Surrogate-model predictions

monoclinic HfO$_2$ (space group P2$_1$/c), Nb-Co pair (Nb$_{\mathrm{Hf}}$–Co$_{\mathrm{i}}$) | ML-estimated hybrid DFT (HSE06) | binding energy of the complex (energy released on pairing) for (Nb$_{\mathrm{Hf}}$–Co$_{\mathrm{i}}$)′′ from Nb$_{\mathrm{Hf}}$′ + Co$_{\mathrm{i}}$′: 0.26 eV
rutile GeO$_2$, Li-Y pair (Li$_{\mathrm{Ge}}$–Y$_{\mathrm{Ge}}$) | estimated hybrid DFT (HSE06) | binding energy of the complex (energy released on pairing) for (Li$_{\mathrm{Ge}}$–Y$_{\mathrm{Ge}}$)$^{•}$ from Li$_{\mathrm{Ge}}^{•}$ + Y$_{\mathrm{Ge}}^{×}$: 1.98 eV
monoclinic ZrO2 (space group P21/c), La on Zr's site next to P on Zr's site | ML-estimated hybrid DFT (HSE06) | binding energy of the complex (energy released on pairing) for (La$_{\mathrm{Zr}}$–P$_{\mathrm{Zr}}$)$^{•••}$ from La$_{\mathrm{Zr}}^{•}$ + P$_{\mathrm{Zr}}^{••}$: 0.6 eV
wurtzite AlN (space group P63mc), Ba on Al's site next to La on Al's site | ML-predicted hybrid DFT (HSE06) | binding energy of the complex (energy released on pairing) for neutral pair from neutral constituents: 0.36 eV